α-BaCu2S2(100) on top of half-Heusler DyNiSb(110) | ML-r2SCAN+rVV10 (remark: this method failed a lab check) | work of separation W_sep 1.9 J m-2
zinc indium selenide Zn5In2Se8 in I-4m2, #119 | ML-DFT (r2SCAN) | low-frequency dielectric constant 10